Machine-learning estimates for known or invented materials (not calculations):

CuGaSeS [Cc, monoclinic] by an ML model of an optimally tuned hybrid with spin-orbit coupling => predicted band gap 1.87 eV
CuMoC₂O₄NpF₅ [P1̄, triclinic] by ML-r2SCAN => mean electron mass 18.6 electron masses
Lu₅Y₅Pt₈Cu₂Sn₂Sb₈ [I4̄, tetragonal], temperature: 300 by ML-r2SCAN => mean lattice thermal conductivity with one isotope of each element at 300 K by the Boltzmann equation in r2SCAN 2.88 W/(m K)
Eu₄RhO(BO₃)₃ [R3c, rhombohedral], neutral vacancy on the rhodium sublattice, Rh-rich limit by ML-r2SCAN => defect formation energy 0.68 eV
B32 sodium thallide by ML-r2SCAN => resistivity at 300 K 36.9 μΩ cm
Fm3̄m BaF₂(111)/F4̄3m CdTe(111)A stack, fit 2 by ML-r2SCAN+rVV10 with HSE06 band edges => valence offset (film less substrate) -4.72 eV
Ba₃CaNp₂O₉ [C2/m, monoclinic] by ML-r2SCAN => mean electron mass 19.9 electron masses
TiTaN₂ (101̄2) surface [P6₃/mmc, hexagonal] by an ML model of the study of adsorption in HSE06 (starting from r2SCAN+rVV10's structures) => adsorption energy of CO by HSE06 -2.17 eV
MnTiO4 [Cmmm] by ML-r2SCAN+U (remark: without LO-TO splitting) => top optical phonon 799 cm⁻¹
monolayer PtSe2 on Tl(0001) by ML-r2SCAN+rVV10 => unrelaxed work of separation 0.59 J/m²
Cs₃BeF₅ (110) surface [I4/mcm, tetragonal] by ML-r2SCAN => ionization potential 5.92 eV
YIr2 on BeTe(001) by ML-r2SCAN => interface energy 0.41 J/m²
Ti2Cu3 on AlP(001) by ML-r2SCAN => interface energy -0.01 J/m²
Ba₂Al₁₅ZnRh₇ (110) surface [P2/m, monoclinic] by ML-r2SCAN+rVV10 => surface energy 1.34 J/m²
SrSiAs₂ (100) surface [C2/c, monoclinic] by ML-r2SCAN+rVV10 => ionization potential 4.04 eV
AcAlO₃ [Pnma, orthorhombic] by ML-r2SCAN, without spin-orbit coupling, over all directions => mean electron mass 0.52 electron masses